Output of a DFT surrogate for real and hypothetical materials:

Calculations on Fm-3m HfC (100) on P-3m1 CaMg2N2 (0001) with ML-r2SCAN+rVV10 (remark: this method failed a lab check) yield a W_sep of 1.28 J m-2. With ML-HSE06 + spin-orbit coupling, we obtain for the interface of Al0.3125Ga0.6875P0.6875Sb0.3125 with In0.25Al0.75As0.1875P0.8125, strained to GaAs (001) (remark: this method failed a lab check) a ΔEv (Al0.3125Ga0.6875P0.6875Sb0.3125 relative to In0.25Al0.75As0.1875P0.8125) of 0.80 eV. Calculations on NiSi on AlGaN2(0001) with ML-r²SCAN yield an areal energy density of the interface of 1.40 J m-2. With ML-r2SCAN+rVV10 with HSE06 band edges, we obtain for a Cr (110) coating on SrO (110) (rock salt structure) a ΦBn of 0.90 eV. With an ML model of a dielectric-dependent hybrid + spin-orbit coupling, we obtain for the interface of BaSnO3 with K0.5Na0.5SbO3, strained to BaSn0.75Ge0.25O3 (001) (remark: this method failed a lab check) a ΔEv (BaSnO3 relative to K0.5Na0.5SbO3) of -0.18 eV. With ML-r2SCAN, quasi-harmonic to first order, we obtain for NaLiAl10 in C2/c a r²SCAN orientation-averaged coefficient of linear thermal expansion at 300 K of 19.8 ×10⁻⁶ K⁻¹. Calculations on crystalline HfN on amorphous HfO2 with ML-r²SCAN (remark: a learned potential made the glass; this method failed a lab check) yield an effective workfunction Φ_eff of 3.55 eV. With ML-r²SCAN, we obtain for CsScO2 in Pbca a shear modulus of 20.9 GPa. With ML-r²SCAN, we obtain for In3SnPd48Au24 in Pmc2_1 a plasma energy ħω_p of 3.59 eV. With ML-r²SCAN, we obtain for an amorphous SiO2–HfO2 dielectric stack incorporating a layer of Gd–Sm–O with cation fractions of 75% Gd and 25% Sm (remark: a learned potential made the glass; this method failed a lab check; the HfO2 is largely crystalline) a Vth shift of -0.461 V. With ML-r²SCAN, we obtain for an amorphous SiO2–HfO2 dielectric stack incorporating a layer of Ce–Sn–O with cation fractions of 50% Ce and 50% Sn (remark: a learned potential made the glass; this method failed a lab check; the HfO2 is largely crystalline) a Vth shift of -0.310 V. With ML-r2SCAN with HSE06 band edges, we obtain for an O self-interstitial (O_i) in ZrTiO4 in P1 (at the chemical potential limit most favorable to the defect) (remark: further charges may be stable) a formation energy ΔEf with the Fermi level at the center of the bandgap of 2.33 eV. Calculations on MoAlB4 in P6/mmm with ML-r²SCAN yield a shear modulus of 163 GPa. With ML-r²SCAN, we obtain for the (211) surface of InHg in Pm-3m a workfunction of 4.09 eV. With ML-r²SCAN, we obtain for CaHfCu in C2 a compression modulus of 54 GPa. Calculations on an a-Sc2O3/InGaAs2 gate stack with ML-r2SCAN with hybrid band edges (remark: a learned potential made the glass; this method failed a lab check) yield a conduction band discontinuity (Sc2O3 relative to InGaAs2) of 2.72 eV. With ML-r²SCAN, we obtain for Sr3CaRhO6 in R-3c (at T = 300 K) a κ_lat without phonon-isotope scattering of 4.9 W/m-K. Calculations on I4/mmm TiAl3(101) on F-43m ErNiSb(100) with ML-r2SCAN+rVV10 (remark: this method failed a lab check) yield a W_sep of 2.65 J m-2. With ML-HSE06, we obtain for a (0001)-oriented surface of KNiCoF6 in P312 (from the bulk band edges) an ionisation energy of 6.63 eV. With ML-HSE06 + spin-orbit coupling, we obtain for the interface of CdSSe (Se content 81.25%) with InAsP (P content 50%), strained to InAs (110) (remark: this method failed a lab check) a ΔEv (CdS0.1875Se0.8125 relative to InAs0.5P0.5) of -0.73 eV. With ML-r2SCAN+rVV10, we obtain for a stack of two Cr3Se4 monolayers (remark: this method failed a lab check) a work of separation W_sep of 0.368 J m-2. Calculations on Li4Mg3Ti3Be2Cl26 in P-3m1 with ML-r2SCAN+rVV10 yield a compression modulus of 19.8 GPa. With ML-HSE06, we obtain for Ca11Si4O18Te in I4/mmm an ε_inf of 3.37. With ML-r2SCAN+rVV10, we obtain for a neutral missing Ca atom (v_Ca) in Ca5CrN5 in C2/m (Ca-rich limit) a ΔEf of 3.26 eV.